None of the values below was calculated or measured; each is a machine-learned estimate of what the named method would yield. Some random noise has been added.

As for B on the Ge sublattice at an interface site in the Ir2Si/Ge(111) stack (remark: an idealized interface), the bulk-to-interface segregation energy with ML-estimated r2SCAN comes out at -0.7 eV.
Entry for one Cr atom in an interstitial position placed at the ErSb-on-Si(110) interface (remark: an idealized interface): ML-estimated r2SCAN segregation energy (minimum dopant energy over interface sites minus its energy within the semiconductor) = -1.57 eV.
Turning to the AuCu3/Si(001) heterointerface hosting a substitutional Al atom (remark: an idealized interface), the ML-estimated r2SCAN interface segregation energy amounts to about -1.6 eV.
Note that the ML-estimated r2SCAN interfacial dopant segregation energy for substitutional In at the junction of HfMo2 and Si(001) (remark: an idealized interface) is -1.91 eV.
When Al at an interstitial site at the Ge(110) face beneath a layer of NiSi2 (remark: an idealized interface) is treated with ML-estimated r2SCAN, the segregation energy per dopant atom is about -1.81 eV.
For a system consisting of interstitial Mn located at the Si(111)/V3Sn boundary (remark: an idealized interface), the ML-estimated r2SCAN dopant segregation energy is -2.19 eV.
For the interfacial dopant segregation energy for substitutional N on the Ge site in the interfacial region of Mo3Si/Ge(001) (remark: an idealized interface), the ML-estimated r2SCAN value is about -2.2 eV.
Entry for interstitial Mo at the interface that Ge(001) forms with amorphous La0.6Al0.4O1.5 (remark: an idealized interface; a learned potential made the glass): ML-estimated r2SCAN bulk-to-interface segregation energy = -2.98 eV.
The value we adopt for the ML-estimated r2SCAN segregation energy (negative when the best interface site is more stable than a site inside the semiconductor) of the W5Si3 (W5Si3 type)/Si(111) heterointerface hosting one Ge atom in place of a host Si atom (remark: an idealized interface) is -0.54 eV.
Property: interface segregation energy; system: an extra Sc atom between lattice sites at the interface that Si(111) forms with YPb2 (remark: an idealized interface); ML-estimated r2SCAN value: -2.4 eV.
If ML-estimated r2SCAN is used for the Ti2Cu3/Ge(001) heterointerface hosting the Cl_i defect (remark: an idealized interface), the resulting segregation energy (best interface site versus semiconductor bulk, negative values favour pile-up) is about -3.43 eV.
Entry for As on a host lattice site in the interfacial region of ScRh3/Si(110) (remark: an idealized interface): ML-estimated r2SCAN dopant segregation energy (positive if the dopant prefers the semiconductor interior to every interface site) = about -1.3 eV.
When Sb at a site normally held by Si at the plane of contact between amorphous SnO2 and Si(001) (remark: an idealized interface; a learned potential made the glass) is treated with ML-estimated r2SCAN, the interfacial segregation energy is about -0.9 eV.
For an extra Ru atom between lattice sites in the interfacial region of alpha-FeSi2/Ge(001) (remark: an idealized interface), ML-estimated r2SCAN gives the segregation energy (final minus initial energy as the dopant leaves the semiconductor interior for the best interface site) as -3.2 eV.
For substitutional Mg at the buried interface of Re-covered Ge(001) (remark: an idealized interface), we find the ML-estimated r2SCAN segregation energy per atom (most stable interface position minus a position inside the semiconductor) to be -2.35 eV.
We report the ML-estimated r2SCAN segregation energy (final minus initial energy as the dopant leaves the semiconductor interior for the best interface site) for Hf at an interstitial site at the interface between ScSb and Ge(001) (remark: an idealized interface) as -2.6 eV.
What does ML-estimated r2SCAN give for the segregation energy (negative when the best interface site is more stable than a site inside the semiconductor) of interstitial H at the buried interface of amorphous Nb2O5-covered Si(001) (remark: an idealized interface; a learned potential made the glass)? -1.8 eV.
ML-estimated r2SCAN puts the solute segregation energy (energy with the dopant at its preferred interface site less that with it in the semiconductor) for a single Bi atom replacing Si at the interface of Si(111) with an overlayer of BaGe (remark: an idealized interface) at -1.50 eV.
